## 2L-ZrTe3
ML-r2SCAN+rVV10 results
remark: this method failed a lab check
interfacial work of separation: 0.38 J/m²

## bilayer RhBr3
ML-r2SCAN+rVV10 results
remark: this method failed a lab check
interfacial work of separation: 0.23 J/m²

## 2L-PbBi2Se4
ML-r2SCAN+rVV10 results
remark: this method failed a lab check
interfacial work of separation: 0.29 J/m²

## bilayer GeI2
ML-r2SCAN+rVV10 results
remark: this method failed a lab check
interfacial work of separation: 0.20 J/m²

## 2L-GeSb
ML-r2SCAN+rVV10 results
remark: this method failed a lab check
interfacial work of separation: 0.31 J/m²

## 2L-Co(OH)2
ML-r2SCAN+rVV10 results
remark: this method failed a lab check
interfacial work of separation: 0.62 J/m²

## 2L-SnSc2Se4
ML-r2SCAN+rVV10 results
remark: this method failed a lab check
interfacial work of separation: 0.32 J/m²

## 2L-HgPtTe4
ML-r2SCAN+rVV10 results
remark: this method failed a lab check
interfacial work of separation: 0.44 J/m²